amorphous YNdO3 in contact with SiGe3 by ML-r²SCAN with hybrid band edges (remark: a learned potential made the glass; this method failed a lab check; 4f levels left out) -> electron barrier height 2.25 eV
Mg3TaN4 (I4/mmm, #139) by ML-DFT-r2SCAN -> G 129 GPa
amorphous Co74B11Nb10Ta5 by ML-DFT-r2SCAN (remark: a learned potential made the glass) -> mass density 9.31 g/cm3
TlGdSe2 (R-3m), at 300 K by ML-r²SCAN+rVV10 -> κL (isotopically pure) 1.57 W/(m·K)
VZnB3 (Cmcm, #63), (131) surface plane by ML-DFT-r2SCAN -> electron work function 4.73 eV
Ag2CoTi2S6 (C2/m, #12) by ML-DFT-r2SCAN -> isotopically pure average lattice thermal conductivity at room temperature (r2SCAN, BTE) 1.55 W/(m·K)
In0.1875Al0.125Ga0.6875As0.8125P0.1875/InxGa1−xP (x = 0.625) heterostructure, strained to Zn0.5625Cd0.4375Se (001) by ML-HSE06 with spin–orbit coupling (remark: this method failed a lab check) -> valence band offset Ev(In0.1875Al0.125Ga0.6875As0.8125P0.1875) − Ev(In0.625Ga0.375P) 0.32 eV
AgCuZnSnTe4 (I-4, #82), H_i center by ML-r²SCAN+rVV10 with HSE06 band edges (remark: further charges may be stable) -> transition level ε(+1/0) measured from the VBM 0.38 eV